Estimates for ideal, clean interfaces

Compound & Theory & Remark & W$_{sep}$ [J/m^2] \\
\hline
Pt(110) (Fm$\bar{3}$m)/Co$_2$MnGe(110) (Fm$\bar{3}$m) stack & ML-predicted r2SCAN+rVV10 & - & 4.62 \\
ScS(100) (Fm$\bar{3}$m)/Au(110) (Fm$\bar{3}$m) stack & ML-predicted r2SCAN+rVV10 & - & 1.8 \\
Na(110) (Im$\bar{3}$m)/W$_5$Si$_3$(110) (I4/mcm) stack & ML-predicted r2SCAN+rVV10 & - & 1.51 \\
Zr$_9$S$_2$(001) (I4$_1$/amd)/CdUO$_4$(010) (Cmmm) stack & ML-predicted r2SCAN+rVV10 & this method failed a lab check: work of separation & 3.41 \\
Zr$_2$Si(001) (I4/mcm)/AgInTe$_2$(001) (I$\bar{4}$2d) stack & ML-predicted r2SCAN+rVV10 & this method failed a lab check: work of separation & 2.5 \\
P-62m Pd2Ge(10-10) on P21/m Ir4Si5(10-1) & ML-predicted r2SCAN+rVV10 & - & 3.3 \\
Ru(0001) (P6$_3$/mmc)/Ba$_2$MgWO$_6$(100) (Fm$\bar{3}$m) stack & ML-predicted r2SCAN+rVV10 & this method failed a lab check: work of separation & 1.63 \\
Pd(001) on Na2O(110) (antifluorite structure) & ML-predicted r2SCAN+rVV10 & this method failed a lab check: a work of adhesion's change between two substrates & 1.48 \\
C(0001) (P6$_3$/mmc)/TiS$_3$(001) (P2$_1$/m) stack & ML-predicted r2SCAN+rVV10 & this method failed a lab check: work of separation & 0.33 \\
Zr(0001) (P6$_3$/mmc)/CdS(0001)A (P6$_3$mc) stack & ML-predicted r2SCAN+rVV10 & this method failed a lab check: work of separation & 2.77 \\
P6/mmm YB2(11-20) on Fm-3m NbN(100) & ML-predicted r2SCAN+rVV10 & - & 2.39 \\
VTc(110) (Pm$\bar{3}$m)/PbSe(111) (Fm$\bar{3}$m) stack & ML-predicted r2SCAN+rVV10 & this method failed a lab check: work of separation & 1.16 \\